Mg2TaSi3N6 (space group Fmmm) | ML-r2SCAN meta-GGA | Drude plasma frequency: 2.56 eV
tetragonal TiFeBe9Si2 (space group I4/mcm, no. 140) | ML-r2SCAN meta-GGA | Drude plasma frequency: 2.79 eV
tetragonal Mg5PdIn2Ag2 (space group P4/mbm, no. 127) | ML-r2SCAN meta-GGA | Drude plasma frequency: 5.47 eV
monoclinic Ti2ZnGaAg8 (space group Pm, no. 6) | ML-r2SCAN meta-GGA | Drude plasma frequency: 3.16 eV
orthorhombic La3CoRh2In2Ir (space group Amm2, no. 38) | ML-r2SCAN meta-GGA | Drude plasma frequency: 2.26 eV
tetragonal Y3Ru2Ir (space group P4/mmm, no. 123) | ML-r2SCAN meta-GGA | Drude plasma frequency: 6.03 eV
orthorhombic Sc7As2Te2 (space group Imm2, no. 44) | ML-r2SCAN meta-GGA | Drude plasma frequency: 1.70 eV
tetragonal Sr6La12Mg3AlAg2 (space group I4/mmm, no. 139) | ML-r2SCAN meta-GGA | Drude plasma frequency: 1.75 eV
trigonal Pd3LaNi8 (space group P3m1, no. 156) | ML-r2SCAN meta-GGA | Drude plasma frequency: 3.07 eV
Hf3Ni2Po2Ge2Ir2 (space group Immm) | ML-r2SCAN meta-GGA | Drude plasma frequency: 2.38 eV
ScGa6Ge6 (space group Immm) | ML-r2SCAN meta-GGA | Drude plasma frequency: 4.26 eV
orthorhombic Ba6La3Ge21Pt4Rh2 (space group Imm2, no. 44) | ML-r2SCAN meta-GGA | Drude plasma frequency: 2.65 eV
monoclinic SrAu6Sb2 (space group C2/m, no. 12) | ML-r2SCAN meta-GGA | Drude plasma frequency: 4.23 eV
orthorhombic SrCrCoPdP3 (space group Cmcm, no. 63) | ML-r2SCAN meta-GGA | Drude plasma frequency: 2.61 eV
hexagonal Mg3Ti2C (space group P6_3/mmc, no. 194) | ML-r2SCAN meta-GGA | Drude plasma frequency: 3.24 eV
Mg2Ti3VN6 (space group P2/c) | ML-r2SCAN meta-GGA | Drude plasma frequency: 1.96 eV
cubic DyVBi (space group F-43m, no. 216) | ML-r2SCAN meta-GGA | Drude plasma frequency: 1.87 eV
cubic Ni21SnB20 (space group Pm-3m, no. 221) | ML-r2SCAN, from the Fermi surface | direction-averaged plasma frequency: 2.46 eV
triclinic MgAg5Au4 (space group P-1, no. 2) | ML-r2SCAN, from the Fermi surface | direction-averaged plasma frequency: 7.42 eV
rhombohedral Zr3NbMn8 (space group R3m, no. 160) | ML-r2SCAN meta-GGA | Drude plasma frequency: 1.97 eV
Sr3LaZr2Sn3 (space group I4/mmm) | ML-r2SCAN+rVV10 | Drude plasma frequency: 1.77 eV
tetragonal Ce2Zr3Fe2CoPtAu3 (space group P4/mmm, no. 123) | ML-r2SCAN meta-GGA | Drude plasma frequency: 3.13 eV
tetragonal CoNiPd2 (space group I4/mmm, no. 139) | ML-r2SCAN meta-GGA | Drude plasma frequency: 6.29 eV
orthorhombic Sr2Cu3Ge (space group Fmmm, no. 69) | ML-r2SCAN, from the Fermi surface | direction-averaged plasma frequency: 3.35 eV